Machine-learning estimates for materials that may not exist (not first-principles results).

We ran ML-DFT (r2SCAN) on the LaY2Au3(10-1) surface (P21/m) and found that its E_surf is 1.0 J m-2.

We ran ML-DFT (r2SCAN) on the TiCa3TeO6(01-12) surface (R-3c) (from the bulk band edges) and found that its valence band maximum below the vacuum level is 3.2 eV.

We ran ML-DD-RSH-CAM on the N_{S} defect in La3ZnAlS7 (P63) (remark: further charges may be stable) and found that its (0/1−) defect level above the top of the valence band is 0.9 eV.

When the (101) surface of Be3TeS2 (Cc) is calculated with ML-DFT (r2SCAN), the E_surf is 0.5 J m-2.

We ran ML-DFT (r2SCAN) on the neutral V_{As} defect in IrSiAsP (P21/c) (As-rich chemical potentials) and found that its defect formation energy is 3.6 eV.

When Bi2Se3(0001)/BiScO3(010) is calculated with ML-r2SCAN+rVV10 with HSE06 band edges, the VBO (film − the substrate) is 1.1 eV.

We ran ML-hybrid DFT (HSE06) on MgGaF5 (C2/c) and found that its predicted E_gap is 8.2 eV.

We ran ML-DFT (r2SCAN) on the Rb3NpS4(11-1) surface (P2/c) and found that its valence band maximum below the vacuum level is 3.9 eV.

When GeSe(100)/AlSb(111)B, lattice match 2 is calculated with ML-r2SCAN+rVV10 with HSE06 band edges, the VBO (film − the substrate) is -0.4 eV.

When the Ba_{Rb} defect in RbOH·H2O (Cmc21) (in the growth regime where the defect forms most readily) is calculated with ML-r2SCAN with HSE06 band edges (remark: further charges may be stable), the E_form (E_F at midgap) is 0.4 eV.

When Ac5SbP3F3 (P-3) is calculated with ML-DFT (r2SCAN), the electron effective mass is 0.4 m0.

When the GaP0.125As0.875/Ga0.75In0.25As interface, pseudomorphic on Ge(110) is calculated with ML-HSE06 + SOC (remark: this method failed a lab check), the CBO (second layer − the first layer) is -0.2 eV.

When Ni7Si12 (I4122) is calculated with ML-DFT (r2SCAN), the B_0 is 172 GPa.

When Ta2Al3V4Se3 (Pmm2) is calculated with ML-optB86b-vdW, the ΔE_f is -0.5 eV atom⁻¹.

When Ra2Ta3WN12 (P1) is calculated with ML-r2SCAN+U, the modulus of rigidity (G) is 40 GPa.

We ran ML-r2SCAN+rVV10 on amorphous Al67Zr23Ti10 oxide (remark: a learned potential made the glass) and found that its density is 3.9 g/cm3.

We ran ML-DFT (r2SCAN) on TiTaCr6 (P4/mmm) and found that its ΔE_f is 0.1 eV atom⁻¹.

We ran ML-r2SCAN+U on C2H9CoNO7P2 (P-1) and found that its modulus of rigidity (G) is 21 GPa.

We ran ML-r2SCAN on a learned potential's paths on Be migration by the interstitial mechanism in BeSe (F-43m) (charge: 2, path: the easiest) and found that its E_mig is 0.6 eV.

When the Al0.6875In0.3125As/MgSe0.375S0.625 interface, pseudomorphic on InP(001) is calculated with ML-HSE06 + SOC (remark: this method failed a lab check), the CBO (second layer − the first layer) is 0.2 eV.

When Cr3Ge on AlP(001) is calculated with ML-DFT (r2SCAN), the interface energy per unit area is 1.7 J m-2.

We ran ML-vdW-DF-cx on the Zn2Ga(11-22) surface (P-3m1) and found that its E_vac − E_F is 4.3 eV.

We ran ML-r2SCAN+rVV10 on La2Te3 (P21/m) (remark: without LO-TO splitting) and found that its ω_max(Γ) is 159 cm-1.

We ran ML-r2SCAN+rVV10 on TiSeTe in bilayer form (remark: this method failed a lab check) and found that its W_sep is 0.34 J m-2.

We ran ML-DFT (r2SCAN) on Sr2Mg3Zn2 (C2/m) and found that its predicted E_gap is 0.0 eV.

When KHS (Pnna) is calculated with ML-r2SCAN+rVV10, the B_0 is 17 GPa.

We ran ML-DFT (r2SCAN) on SrPaTaO6 (Pna21) and found that its optical dielectric constant is 4.4.

When Sc5Co2Sb (I4/mcm) is calculated with ML-DFT (r2SCAN), the predicted E_gap is 0.0 eV.

We ran an ML model of a dielectric-dependent hybrid + SOC on the LaY0.25Al0.75O3/SrSnO3 interface, pseudomorphic on SrHf0.25Ti0.75O3(001) (remark: this method failed a lab check) and found that its CBO (second layer − the first layer) is -2.5 eV.

We ran ML-hybrid DFT (HSE06) on Si–Ta–Ti–O–N glass (24.6 at.% Si, 8 at.% Ta, 3.6 at.% Ti, 38.9 at.% O and 24.9 at.% N) (remark: a learned potential made the glass) and found that its predicted electronic band gap taking tail states into account is 3.1 eV.

We ran ML-r2SCAN with HSE06 band edges on the Ga2AsSb(110)/ZrZn interface (remark: this method failed a lab check) and found that its Schottky barrier Φ_n is 0.0 eV.

When the AlP0.5As0.5/Sn0.0625Ge0.9375 interface, pseudomorphic on GaAs(001) is calculated with ML-HSE06 + SOC (remark: this method failed a lab check), the CBO (second layer − the first layer) is 0.2 eV.